Throughout this document, values are a machine-learned model's estimates of what the named functional would produce, not calculations or measurements. Some random noise has been added.

The binding energy (positive if they attract) (between neutral defects) obtained with ML-predicted HSE06 for an As vacancy adjacent to Ni substituting for Al in aluminium arsenide is 1.4 eV.
Estimated binding energy (positive if they attract) (between neutral defects) for the boron-barium pair (B_i–Ba_In) in CuAu-I ordered In0.5Ga0.5As (alloy with ordered site occupancy) (ML-predicted HSE06): 1.1 eV.
For a system consisting of the first-neighbour pair formed by the bismuth-on-Mo substitution and a single tantalum adatom in 1L MoSe2 (remark: all defects neutral), the ML-predicted HSE06 defect-defect binding energy is 2.2 eV.
Here the Eb (energy cost of separating the pair) for neutral pair from neutral constituents for the (V(O) + Li(Sc)) complex in cubic Sc2O3 (Ia-3, No. 206) is given by ML-predicted HSE06 as 6.42 eV.
For Hf on Cu's site next to interstitial Li in Cu2O (Pn-3m), we find the ML-predicted HSE06 binding energy Eb (neutral defects, positive if bound) to be 2.3 eV.
Estimated binding energy of the complex for neutral pair from neutral constituents (positive if bound) for a complex of a vanadium-for-Ga substitution and a H-for-As substitution in As1 Ga1 (ML-predicted HSE06): about 1.4 eV.
Question: For Bi on Si's site next to Fe on Si's site in beta-Si3N4 (P63/m), what is the binding energy (positive if they attract) (between neutral defects) in ML-predicted HSE06? Answer: 4.8 eV.
For magnesium at a site normally held by Mo paired with the tellurium-on-S substitution at nearest-neighbour distance in 1L MoS2, the complex binding energy (sum of the two neutral formation energies minus that of the neutral pair) expected from ML-predicted HSE06 is 0.62 eV.
The ML-predicted HSE06 prediction for the binding energy of the complex (neutral pair from neutral constituents, isolated defects minus complex) of a vacancy–Ni defect pair (Va(As)–Ni(Ga)) in zinc-blende gallium arsenide is 1.2 eV.
The complex binding energy (neutral pair from neutral constituents, isolated defects minus complex) that ML-predicted HSE06 assigns to a defect pair of a Zn-site vacancy and a Re atom occupying a Zn lattice site in ZnTe (No. 216) is about 1.85 eV.
The short answer is that the ML-predicted HSE06 binding energy (positive if they attract) (between neutral defects) for V_Sn–Cu_i in cassiterite (SnO2) is 7.7 eV.
